Estimated by a model fitted to DFT

Calculations on the hexagonal Re (0001)/cubic Pt (111) interface with ML-r²SCAN+rVV10 yield a work of separation (WoS) of 6.05 J m⁻².
With ML-r²SCAN+rVV10, we obtain for the hexagonal CrSb (10$\bar{1}$0)/cubic PaIr$_3$ (100) interface a work of separation (WoS) of 3.44 J m⁻².
With ML-r²SCAN+rVV10, we obtain for P63/mmc Sr(10-11) on P-6m2 NbN(10-10) a work of separation (WoS) of 2.14 J m⁻².
With ML-r²SCAN+rVV10, we obtain for the hexagonal Hf (10$\bar{1}$0)/rhombohedral AlF$_3$ (01$\bar{1}$2) interface (remark: this method failed a lab check: work of separation) a work of separation (WoS) of 1.03 J m⁻².
With ML-r²SCAN+rVV10, we obtain for P6222 NbGe2(0001) on R-3 ZnPdF6(0001) (remark: this method failed a lab check: work of separation) a work of separation (WoS) of 3.29 J m⁻².
With ML-r²SCAN+rVV10, we obtain for the cubic LaSn$_3$ (111)/cubic Ge (111) interface (remark: this method failed a lab check: work of separation) a work of separation (WoS) of 1.79 J m⁻².
With ML-r²SCAN+rVV10, we obtain for the cubic ZrRu (100)/rhombohedral ScCl$_3$ (0001) interface (remark: this method failed a lab check: work of separation) a work of separation (WoS) of 0.85 J m⁻².
With ML-r²SCAN+rVV10, we obtain for the tetragonal Ta$_2$B (001)/cubic BaMoO$_3$ (100) interface a work of separation (WoS) of 4.61 J m⁻².
With ML-r²SCAN+rVV10, we obtain for Ti (0001) on top of Mo-terminated MoB$_2$ (0001) (remark: this method has passed no lab check, and failed one on pairs that react) an interfacial cleavage energy of 4.75 J m⁻².
With ML-r²SCAN+rVV10, we obtain for the hexagonal NiSb (0001)/monoclinic CuAl (001) interface a work of separation (WoS) of 3.06 J m⁻².
With ML-r²SCAN+rVV10, we obtain for the hexagonal Nb$_3$S$_4$ (10$\bar{1}$0)/cubic Mo$_3$Si (110) interface a work of separation (WoS) of 2.62 J m⁻².
With ML-r²SCAN+rVV10, we obtain for the cubic PtIn$_2$ (111)/rhombohedral RbDyS$_2$ (10$\bar{1}$1) interface (remark: this method failed a lab check: work of separation) a work of separation (WoS) of 0.67 J m⁻².
With ML-r²SCAN+rVV10, we obtain for the orthorhombic Ti$_9$Se$_2$ (100)/cubic Al (110) interface a work of separation (WoS) of 3.37 J m⁻².
With ML-r²SCAN+rVV10, we obtain for the cubic PbSe (100)/tetragonal Cu$_2$CdSiTe$_4$ (001) interface a work of separation (WoS) of 0.51 J m⁻².
Calculations on the orthorhombic ScGe (111)/orthorhombic NdGaO$_3$ (001) interface with ML-r²SCAN+rVV10 (remark: this method failed a lab check: work of separation) yield a work of separation (WoS) of 1.9 J m⁻².
Calculations on the monoclinic Pt$_6$Si$_5$ (001)/orthorhombic Ti$_2$Se (110) interface with ML-r²SCAN+rVV10 yield a work of separation (WoS) of 3.73 J m⁻².
With ML-r²SCAN+rVV10, we obtain for Ni (001) on top of 4H-type SiC (10$\bar{1}$0) (remark: this method failed its lab check) an interfacial cleavage energy of 3.84 J m⁻².
Calculations on the tetragonal NbRu (110)/cubic Sc$_3$InN (100) interface with ML-r²SCAN+rVV10 yield a work of separation (WoS) of 3.9 J m⁻².
With ML-r²SCAN+rVV10, we obtain for the orthorhombic Cu$_2$GeTe$_3$ (121)/hexagonal Cr$_2$AlC (0001) interface a work of separation (WoS) of 2.85 J m⁻².
With ML-r²SCAN+rVV10, we obtain for Im-3m Na(111) on Pm-3m Ti3InN(111) a work of separation (WoS) of 1.16 J m⁻².
With ML-r²SCAN+rVV10, we obtain for I4/mmm Y2BiO2(101) on I41/a CaMoO4(001) (remark: this method failed a lab check: work of separation) a work of separation (WoS) of 1.08 J m⁻².
Calculations on the trigonal Sc$_2$C (0001)/rhombohedral CuAlO$_2$ (11$\bar{2}$0) interface with ML-r²SCAN+rVV10 (remark: this method failed a lab check: work of separation) yield a work of separation (WoS) of 2.18 J m⁻².
Calculations on the orthorhombic SrZnO$_2$ (100)/hexagonal K$_3$As (0001) interface with ML-r²SCAN+rVV10 yield a work of separation (WoS) of 1.07 J m⁻².
With ML-r²SCAN+rVV10, we obtain for the rhombohedral LaCuO$_3$ (01$\bar{1}$2)/orthorhombic AlInN$_2$ (010) [wurtzite (10-10)] interface (remark: this method failed a lab check: work of separation) a work of separation (WoS) of 1.95 J m⁻².